Calculated results with some random noise added

β-Si3N4, O_i–C_Si center | approximate DFT-HSE06 (remark: C_Si–O_i(+2) can rearrange into a lower defect; C_Si–O_i(0) can rearrange into a lower defect; C_Si–O_i can rearrange into a lower defect; the host may rearrange around C_Si–O_i(+2)) | transition level above valence band (+2/0) 0.26 eV
zircon (ZrSiO4), P_Si–N_O center | approximate DFT-HSE06 (remark: the host may rearrange around N_O–P_Si(+3)) | transition level above valence band (+3/+2) 0.38 eV
wurtzite AlN [P6_3mc, No. 186], Be_Al | approximate DFT-HSE06 | transition level above valence band (0/-1) 1.21 eV
HfZrO4 [Pc, No. 7], W_Hf–Mg_Hf center, alloy with ordered site occupancy | approximate DFT-HSE06 (remark: some electrons of Mg_Hf–W_Hf(-5) may be the host's own; Mg_Hf–W_Hf(-5) may not be converged) | transition level above valence band (-3/-5) 5.31 eV
corundum (Al2O3), V_O–Ge_Al center | approximate DFT-HSE06 (remark: Ge_Al–v_O can rearrange into a lower defect) | transition level above valence band (+3/+1) 2.11 eV
alpha-GaN, N_i–Sc_Ga center | approximate DFT-HSE06 | transition level above valence band (+1/0) 1.29 eV
monoclinic HfO2 [P2_1/c, No. 14], Sn_Hf–In_Hf center | approximate DFT-HSE06 | transition level above valence band (0/-1) 0.82 eV
monoclinic ZrO2 [P2_1/c, No. 14], O_i–Ti_Zr center | approximate DFT-HSE06 | transition level above valence band (+2/+1) 1.17 eV
4H-SiC, F_C–As_Si center | approximate DFT-HSE06 (remark: at or just beyond a band edge in HSE06) | transition level above valence band (0/-1) 3.23 eV
diamond cubic Si [Fd-3m], Zn on Si's site next to interstitial Ni | approximate DFT-HSE06 | transition level above valence band (0/-1) 1.23 eV
C [Fd-3m, No. 227], S_C–As_C center | approximate DFT-HSE06 (remark: As_C–S_C(0) has rearranged away from the named sites; the host may rearrange around As_C–S_C(0); As_C–S_C(-1) has rearranged away from the named sites; the host may rearrange around As_C–S_C(-1)) | transition level above valence band (0/-1) 3.32 eV
beta-Ga2O3 [C2/m], Sn on Ga's site next to a vacancy of Ga | approximate DFT-HSE06 (remark: Sn_Ga–v_Ga(+2) can rearrange into a lower defect; the host may rearrange around Sn_Ga–v_Ga(+2); Sn_Ga–v_Ga can rearrange into a lower defect) | transition level above valence band (+2/0) 1.17 eV
2H-WS2 [P63/mmc], Cl on S's site next to O on S's site | approximate DFT-HSE06 (remark: at or just beyond a band edge in HSE06) | transition level above valence band (0/-1) 1.62 eV
cubic Y2O3 [Ia-3, No. 206], F_O–Ca_Y center | approximate DFT-HSE06 | transition level above valence band (+1/0) 0.59 eV
α-quartz SiO2, V_O–C_Si center | approximate DFT-HSE06 (remark: C_Si–v_O(+2) may not be converged; C_Si–v_O(0) may not be converged; C_Si–v_O(0) has rearranged away from the named sites) | transition level above valence band (+2/0) 3.87 eV
rocksalt MgO, H_i–Ti_Mg center | approximate DFT-HSE06 | transition level above valence band (+3/+2) 2.93 eV
cubic Sc2O3 [Ia-3, No. 206], V_Sc–Mg_Sc center | approximate DFT-HSE06 (remark: Mg_Sc–v_Sc(-4) may not be converged) | transition level above valence band (-1/-4) 2.61 eV
hexagonal La2O3 [P-3m1], N on O's site next to Y on La's site | approximate DFT-HSE06 (remark: the host may rearrange around N_O–Y_La(+4); the host may rearrange around N_O–Y_La(+3)) | transition level above valence band (+4/+3) 1.61 eV